Estimates, from a fitted model

# ML-estimated band gap [electron-volts]; ML-estimated fusion temperature [kelvin]; ML-estimated ΔH_f [eV/atom]; ML-estimated thermal conductivity κ [W/(m K)]; ML-estimated Debye temperature [K]
In0.6Ga0.4NO0.05 = 1.7 1730 -0.37 21.8 458
TiCo0.5Ni0.5O3 = 2.3 1777 -2.48 3.63 565
MnCoSO = 1.8 1459 -1.14 3.73 320
Dy2.8Gd0.2TaO7 = 4.4 2458 -3.71 1.18 423
Zn2WSeO7 = 4.4 1105 -1.70 1.55 288
Pr2(CN2)3 = 3.6 1328 -0.82 4.08 374
Sr<sub>2</sub>ZnSe<sub>3</sub> = 2.8 1511 -1.79 1.29 240
Cs<sub>2</sub>Cd<sub>3</sub>Se<sub>4</sub> = 2.7 1206 -1.00 0.65 148
Ge0.4Sn0.6S = 1.3 927 -0.47 0.93 233
Hf<sub>0.99</sub>Mn<sub>0.01</sub>S<sub>2</sub> = 2.0 1825 -1.76 7.3 230
ZnBi1.2Cu0.8N6 = 1.8 776 0.49 3.54 260
LaP<sub>0.9</sub>Sb<sub>0.1</sub> = 0.41 2163 -1.68 2.32 296
RbYW<sub>2</sub>O<sub>6</sub> [Pnma, orthorhombic] = 0.8 1865 -2.55 3.54 411
Ag<sub>2</sub>P<sub>4</sub>O<sub>11</sub> = 4.9 854 -2.01 2.00 326
Zn0.986Te0.6795As0.0755Sb0.259 = 1.4 1307 -0.46 3.54 239
Sr<sub>0.95</sub>Cd<sub>0.05</sub>Se = 3.7 2067 -2.25 4.01 251
InCuSe1.38S0.62 = 1.1 1198 -0.55 3.36 234
Sn<sub>0.2</sub>Ca<sub>0.8</sub>S = 2.5 1835 -2.00 2.03 361
AlSe = 2.3 1375 -0.98 14.3 243
KAsS<sub>3</sub> [P2<sub>1</sub>/c, monoclinic] = 2.4 661 -0.61 1.41 194
BiSeS = 0.8 896 -0.32 0.94 163
Ta<sub>2</sub>TeO<sub>6</sub> = 3.0 1689 -2.48 2.63 344
Al<sub>0.99</sub>AsIn<sub>0.01</sub> = 2.2 1897 -0.58 44.1 388
Sb<sub>2</sub>SO<sub>6</sub> [P-1, triclinic] = 4.4 737 -1.49 2.17 243
Zn<sub>9</sub>Hf<sub>3</sub>Sn<sub>2</sub>Se<sub>19</sub> = 1.6 1331 -0.92 1.06 218
PbSn<sub>0.7</sub>Ti<sub>0.3</sub>O<sub>3</sub> = 3.4 1443 -1.89 1.88 325
CaLi<sub>2</sub>SiS<sub>4</sub> [I-42m, tetragonal] = 4.3 1405 -1.57 2.56 371
CuGa<sub>0.55</sub>In<sub>0.45</sub>S<sub>2</sub> = 1.9 1384 -0.68 4.00 311
Cu0.42Zn2.58InS4 = 2.4 1450 -0.87 3.82 304
Zn<sub>0.75</sub>Cu<sub>0.25</sub>O = 2.4 1725 -1.52 8.8 385
Cd<sub>0.04</sub>Hg<sub>0.96</sub>O = 2.2 847 -0.50 1.99 145
Na<sub>2</sub>CdSnTe<sub>4</sub> = 1.1 942 -0.62 0.57 144